1. NbHfGe2 (P4/mmm): ML-r²SCAN real permittivity ε′ at 633 nm 2.5
2. CaZn3O4 (Pmn21): ML-r²SCAN absolute hydrostatic piezoelectric constant dh 2.70 pC/N
3. Sc2MoO6 (P21/c): ML-r2SCAN+rVV10 shifted to the HSE06 gap n (E ∥ c, λ = 589 nm) 2.40
4. Ga4La6BiSb7Se2 (P1): ML-r2SCANh, of the electrons alone, at long wavelengths n_max − n_min 0.188